Surrogate-model predictions

| formula | space group | system | functional | remark | result |
|---|---|---|---|---|---|
| monoclinic hafnium oxide | - | complex formed by lutetium incorporated on the hafnium sublattice and lithium incorporated on the hafnium sublattice | ML-HSE | - | complex binding energy (Li_Hf[+] + Lu_Hf[-] → (Li_Hf-Lu_Hf)[0], positive if bound) 0.86 eV |
| 3C-silicon carbide | - | complex formed by the fluorine interstitial and tellurium incorporated on the carbon sublattice | surrogate HSE | - | complex binding energy (neutral defects, positive if bound) 3.5 eV |
| monoclinic zirconia | - | iodine–vacancy pair moving on the oxygen sublattice, +3 charge state | estimated r²SCAN | - | migration barrier 2.43 eV |
| monoclinic HZO | Pc | complex formed by the manganese interstitial and boron incorporated on the zirconium sublattice, an ordered alloy | ML-HSE | - | complex binding energy (B_Zr[-] + Mn_i[3+] → (B_Zr-Mn_i)[2+], positive if bound) 2.7 eV |
| wurtzite aluminum nitride | - | complex formed by the oxygen interstitial and the hydrogen interstitial | surrogate HSE | shallow levels aren't counted | (+/-) thermodynamic transition level above the valence band edge 2.31 eV |
| wurtzite GaN | P63mc | Ca on Ga's site next to interstitial N | surrogate HSE | - | complex binding energy (neutral defects, positive if bound) 2.41 eV |
| alpha-alumina | - | complex formed by germanium incorporated on the aluminum sublattice and beryllium incorporated on the aluminum sublattice | ML-predicted HSE | - | complex binding energy (Be_Al[0] + Ge_Al[+] → (Be_Al-Ge_Al)[+], positive if bound) 0.24 eV |
| rutile tin dioxide | - | complex formed by zirconium incorporated on the tin sublattice and barium incorporated on the tin sublattice | surrogate HSE | shallow levels aren't counted | (-/2-) thermodynamic transition level above the valence band edge 1.48 eV |
| beta-Si3N4 | P63/m | Fe on Si's site next to interstitial O | ML-estimated HSE | shallow levels aren't counted | (0/-) thermodynamic transition level above the valence band edge 1.37 eV |
| β-gallium oxide | - | complex formed by the lithium interstitial and molybdenum incorporated on the gallium sublattice | ML-HSE | - | complex binding energy (Mo_Ga[3+] + Li_i[+] → (Mo_Ga-Li_i)[4+], positive if bound) -1.01 eV |
| diamond cubic silicon | Fd-3m | complex formed by the chromium interstitial and substitutional tellurium | surrogate HSE | - | complex binding energy (Te_Si[0] + Cr_i[0] → (Te_Si-Cr_i)[0], positive if bound) 0.75 eV |
| zinc blende aluminum arsenide | - | Ar_i migration, neutral | ML-estimated r²SCAN | - | migration barrier 1.13 eV |